Estimates for ideal, clean interfaces

Within ML-estimated r2SCAN+rVV10, the cubic zirconium carbide (100)/orthorhombic Gd3NbO7(010) interface (remark: this method failed a lab check: work of separation) is found to have a work of separation (WoS) of 0.99 J m-2.
Cmcm NiB(010) on Pm-3m ScAl3(100) was studied in ML-estimated r2SCAN+rVV10, where its work of separation (WoS) equals 3.64 J m-2.